compound, symmetry, case, method, remark, result
amorphous Ga0.86Si0.14O1.57, -, -, ML-DFT-r2SCAN, a learned potential made the glass, static dielectric constant ε0 10.0
LiAsSe2, "Cc, monoclinic", "H_i, in the growth that favours it most", ML-r2SCAN with HSE06 band edges, further charges may be stable, formation energy with the Fermi level at midgap 1.06 eV
NdAg(SO4)2, P-1, -, ML-DFT-r2SCAN, -, G-modulus 25.6 GPa
Gd3In4Ga3Se3S11, C2/c, -, ML-r2SCAN+rVV10, -, predicted band gap 1.47 eV
"CaSnO3–SrSnO3 heterointerface, pseudomorphic on BiScO3(001)", -, -, an ML model of a dielectric-dependent hybrid+SOC, this method failed a lab check, electron barrier from the first layer into the second layer -0.30 eV
MgBeSi2As4, "I-4, tetragonal", -, ML-DFT-r2SCAN, -, formation enthalpy -0.30 eV/atom
4H-SiC(0001)–Zr2Cu interface, -, -, ML-DFT-r2SCAN, -, interface energy per unit area 0.84 J m-2
rubidium chromium cobalt fluoride (Rb9CrCo7F27), "I41/a, tetragonal", -, ML-r2SCAN+U, -, formation enthalpy -2.76 eV/atom
Ru3Ga gate on Al2O3, -, -, ML-DFT-r2SCAN, a learned potential made the glass, unrelaxed Wad 1.19 J m-2
LaBi3O6, P6/m, -, ML-r2SCAN+rVV10, -, effective mass of electrons 0.85 mₑ
neodymium cerium nitride (Nd6Ce3N10), "R3m, rhombohedral", -, ML-DFT-r2SCAN, 4f levels left out, predicted band gap 1.06 eV
NaLiCeSe3, P21/m, at 300 K, ML-r2SCAN+rVV10, -, isotopically pure lattice thermal conductivity 1.60 W/(m·K)